Machine-learning estimates, not calculations

estimated r2SCAN+rVV10 predicts that tetragonal NbAs (001) on top of cubic ThP (100) has a work of separation of 2.8 J/m².

estimated r2SCAN+rVV10 predicts that cubic LaRu₂ (110) on top of orthorhombic CaTiO₃ (001) (remark: this method failed a lab check: work of separation) has a work of separation of 1.91 J/m².

estimated r2SCAN+rVV10 predicts that hexagonal MoC (101̄0) on top of W (110) [Pm3̄n] has a work of separation of 5.85 J/m².

estimated r2SCAN+rVV10 predicts that cubic TaIr₃ (110) on top of cubic Rh (100) has a work of separation of 5.68 J/m².

estimated r2SCAN+rVV10 predicts that rhombohedral KLaO₂ (0001) on top of rhombohedral MoS₂ (0001) has a work of separation of 0.28 J/m².

estimated r2SCAN+rVV10 gives orthorhombic W₂C (010) on top of hexagonal SrAg₅ (112̄1) a work of separation of 2.74 J/m².

estimated r2SCAN+rVV10 predicts that tetragonal Sr₃SiO₅ (100) on top of orthorhombic InPO₄ (010) has a work of separation of 1.11 J/m².

estimated r2SCAN+rVV10 gives Fm-3m Ag(111) on P4/nmm PrOBr(001) (remark: this method failed a lab check: work of separation) a work of separation of 0.38 J/m².

estimated r2SCAN+rVV10 gives orthorhombic AuSn₄ (001) on top of tetragonal SnO₂ (110) (remark: this method failed a lab check: work of separation) a work of separation of 1.04 J/m².

estimated r2SCAN+rVV10 predicts that monoclinic InTaO₄ (010) on top of monoclinic InNbO₄ (010) has a work of separation of 2.2 J/m².

estimated r2SCAN+rVV10 predicts that Pbam Y4C5(010) on P-3m1 Zr5Te6(11-20) has a work of separation of 2.68 J/m².

estimated r2SCAN+rVV10 predicts that P42/mnm RuO2(110) on C2/m Ga4GeO8(001) (remark: this method failed a lab check: work of separation) has a work of separation of 2.39 J/m².

estimated r2SCAN+rVV10 gives the RuAl (110)–ZrO₂ (1̄11) (baddeleyite structure) interface (remark: this method failed a lab check: a work of adhesion's change between two substrates) a work of separation of 1.53 J/m².

estimated r2SCAN+rVV10 gives orthorhombic Cr₃C₂ (100) on top of tetragonal ZnGeAs₂ (100) (remark: this method failed a lab check: work of separation) a work of separation of 2.94 J/m².

estimated r2SCAN+rVV10 gives the Al (111)–Si-terminated Ti₃SiC₂ (0001) (312 MAX structure) interface (remark: this method has passed no lab check, and failed one on pairs that react) a work of separation of 2.3 J/m².

estimated r2SCAN+rVV10 gives rhombohedral RbHoO₂ (0001) on top of cubic BAs (111)A a work of separation of 0.42 J/m².

estimated r2SCAN+rVV10 gives tetragonal TiAl (110) on top of cubic TaC (100) a work of separation of 2.5 J/m².

estimated r2SCAN+rVV10 predicts that cubic ThSe (100) on top of cubic Na (110) has a work of separation of 0.42 J/m².

estimated r2SCAN+rVV10 predicts that cubic HoTl (111) on top of tetragonal Nb₃B₂ (111) has a work of separation of 3.3 J/m².

estimated r2SCAN+rVV10 gives tetragonal Ta₂Ni (110) on top of hexagonal LaBr₃ (112̄0) (remark: this method failed a lab check: work of separation) a work of separation of 1.08 J/m².

estimated r2SCAN+rVV10 gives the Ce (111)–WSi₂ (110) (molybdenum disilicide structure) interface (remark: this method has passed no lab check, and failed one on pairs that react) a work of separation of 3.08 J/m².

estimated r2SCAN+rVV10 gives rhombohedral CaSnF₆ (011̄2) on top of orthorhombic SrZnO₂ (001) a work of separation of 1.35 J/m².

estimated r2SCAN+rVV10 predicts that cubic NbIr₃ (100) on top of cubic Mo (110) has a work of separation of 5.79 J/m².

estimated r2SCAN+rVV10 predicts that cubic Nb₃Te (110) on top of trigonal MgI₂ (011̄1) (remark: this method failed a lab check: work of separation) has a work of separation of 1.33 J/m².